Estimates for ideal, clean interfaces

Q: What does estimated r2SCAN+rVV10 give for ε-Ni3N (10-11) on a cubic CuI (110) substrate (remark: this method failed a lab check: work of separation)?
A: The ideal work of separation is 1.8 J m⁻².

Task: estimate the estimated r2SCAN+rVV10 result for C2/m AlNbO4(001) on R-3m RbTbSe2(11-20).
Answer: ideal work of separation 0.6 J m⁻²